Learned estimates of DFT results for possibly hypothetical materials (not calculations)

Ba4SbN in C2/c, no. 15 was studied in ML-r²SCAN, where its unscreened plasma energy of free electrons equals 1.22 eV.
Ti3PdS6 in R-3, no. 148 was studied in ML-r²SCAN, where its unscreened plasma energy of free electrons equals 1.86 eV.
Within ML-r²SCAN, Mo6FeNb18Zr2 in C2/m, no. 12 is found to have a unscreened plasma energy of free electrons of 4.48 eV.
Pb2AlHf5 in I4/mcm, no. 140 was studied in ML-r²SCAN, where its unscreened plasma energy of free electrons equals 2.47 eV.
Cr8Zn7AlSc16C8 in R3m, no. 160 was studied in ML-r²SCAN, where its unscreened plasma energy of free electrons equals 1.55 eV.
YbBiSbO6 in P-31c, no. 163 was studied in ML-r²SCAN, where its unscreened plasma energy of free electrons equals 1.46 eV.
Within ML-r²SCAN, Ti15NbSi7 in Pbam is found to have a unscreened plasma energy of free electrons of 1.98 eV.
Within ML-r²SCAN, Zn7AuBa2 in P-4m2, no. 115 is found to have a unscreened plasma energy of free electrons of 4.39 eV.
Zr2Ge in I4/mcm, no. 140 was studied in ML-r²SCAN, where its unscreened plasma energy of free electrons equals 3.63 eV.
Within ML-r²SCAN, AuPd4Mo in Pmmm, no. 47 is found to have a unscreened plasma energy of free electrons of 5.23 eV.
Within ML-r²SCAN, Ba2MgPd3Zn4 in P3m1 is found to have a unscreened plasma energy of free electrons of 4.29 eV.
Ir4Sc2La3Ac in Cmcm, no. 63 was studied in ML-r²SCAN, where its unscreened plasma energy of free electrons equals 2.53 eV.
Within ML-r²SCAN, PtMgSbO6 in P312, no. 149 is found to have a unscreened plasma energy of free electrons of 1.45 eV.
Within ML-r²SCAN, Pt2MgSi2 in C2/m is found to have a unscreened plasma energy of free electrons of 4.80 eV.
Within ML-r²SCAN, Zr3V7 in C2/m is found to have a unscreened plasma energy of free electrons of 2.24 eV.
Zn2Au2Ba in P21/m, no. 11 was studied in ML-r²SCAN, where its unscreened plasma energy of free electrons equals 4.10 eV.